Within ML-r²SCAN+rVV10, GaCl3 (P63/m) (at 300 K) is found to have a lattice thermal conductivity κ_pure of isotopically pure material of 1.04 W m-1 K-1.

Within ML-r²SCAN+rVV10, cubic antiperovskite Ca3PN(110) deposited on HgS(110) [F-43m] (remark: this method failed a lab check) is found to have a work of separation W_sep of 1.49 J/m2.

CuPd(110) on an orthorhombic perovskite-structured CaTiO3(001) substrate was studied in ML-r²SCAN+rVV10 with HSE06 band edges, where its Schottky barrier to the conduction band equals 0.56 eV.

MgTa2O3 (Immm) was studied in ML-r²SCAN, quasi-harmonic to first order, where its direction-averaged linear expansion coefficient αL(300 K) computed with the r2SCAN functional equals 6.7 ppm/K.

Within ML-HSE06, amorphous Si59Sc35Y6 oxide (remark: a learned potential made the glass) is found to have an estimated electronic gap counting tail states of 5.64 eV.

ScZrHg2B3 (P-3m1) was studied in ML-r2SCAN, where its ΔHf equals -0.68 eV/atom.

Within ML-r2SCAN, Bi2NiO4 (P4_2/mbc) is found to have a mean κ_lat at room temperature with no phonon–isotope scattering (r2SCAN phonon BTE) of 3.20 W m-1 K-1.

The (001) surface of Ca2WO5 (C2) (from the bulk band edges) was studied in ML-r2SCAN, where its E_vac − E_VBM equals 5.16 eV.